Estimated by a model fitted to DFT

With ML-estimated r2SCAN+rVV10, we obtain for I4/mmm Sr4As2O(101) on P63/mmc BN(0001) a separation work of 0.38 J/m².
Calculations on LiI(110) [Fm$\bar{3}$m] covered by NaBr(100) [Fm$\bar{3}$m] with ML-estimated r2SCAN+rVV10 yield a separation work of 0.24 J/m².